A neutral B vacancy (Vac_B) in VSiB in C2/m (B-rich) was studied in ML-DFT-r2SCAN, where its unrelaxed E_form equals 1.58 eV. A neutral F vacancy in KAl2F7 in Cmmm (F-rich) was studied in ML-DFT-r2SCAN, where its unrelaxed E_form equals 7.1 eV.